Approximate values: calculated results with some random noise added.

For a system consisting of migration of the Ni_Pt–V_Pt pair in Pt, the approximate r2SCAN vacancy formation energy E_f is 0.6 eV.
Applied to migration of the Sn_Pt–V_Pt pair in Pt, approximate r2SCAN gives the vacancy formation energy E_f as about 0.5 eV.
Applied to migration of the Zr_Mo–V_Mo pair in Mo, approximate r2SCAN gives the vacancy formation energy E_f as 3.00 eV.
With approximate r2SCAN, the vacancy formation energy E_f for migration of the Zr_Al–V_Al pair in Al is about 0.54 eV.
Using approximate r2SCAN, we find that the vacancy formation energy E_f for migration of the Sn_Al–V_Al pair in Al is about 0.8 eV.
Our approximate r2SCAN estimate of the vacancy formation energy E_f for migration of the Pt_W–V_W pair in W is about 3.5 eV.
The approximate r2SCAN number for the vacancy formation energy E_f of Ge migration by the vacancy mechanism in Rh (Fm-3m, fcc, on Rh's site, paired with a vacancy of Rh) is 1.8 eV.
Method: approximate r2SCAN; property: vacancy formation energy E_f; structure: Si migration by the vacancy mechanism in W (Im-3m, bcc, on W's site, paired with a vacancy of W); value: 3.8 eV.
With approximate r2SCAN, the vacancy formation energy E_f for migration of the Ti_Ru–V_Ru pair in Ru is about 2.78 eV.
The vacancy formation energy E_f obtained with approximate r2SCAN for Co migration by the vacancy mechanism in Au (Fm-3m, fcc, on Au's site, paired with a vacancy of Au) is 0.61 eV.
Property: vacancy formation energy E_f; system: Co migration by the vacancy mechanism in Ag (Fm-3m, fcc, on Ag's site, paired with a vacancy of Ag); approximate r2SCAN value: about 0.78 eV.
For migration of the Al_Ti–V_Ti pair in Ti (P63/mmc, hcp), the vacancy formation energy E_f at the approximate r2SCAN level of theory is about 2.61 eV.
For a system consisting of migration of the Ru_Ag–V_Ag pair in Ag, the approximate r2SCAN vacancy formation energy E_f is about 0.7 eV.
The approximate r2SCAN result for the vacancy formation energy E_f of migration of the Au_Mo–V_Mo pair in Mo is 3.51 eV.
The approximate r2SCAN functional places the vacancy formation energy E_f for migration of the Cu_Ni–V_Ni pair in Ni at about 1.38 eV.
Approximate r2SCAN | migration of the Mg_Ni–V_Ni pair in Ni | vacancy formation energy E_f | 1.36 eV
The approximate r2SCAN result for the vacancy formation energy E_f of migration of the In_Cu–V_Cu pair in Cu is 1.91 eV.
Result for Pd migration by the vacancy mechanism in Ru (P63/mmc, hcp, on Ru's site, paired with a vacancy of Ru), approximate r2SCAN level, vacancy formation energy E_f: 3.06 eV.
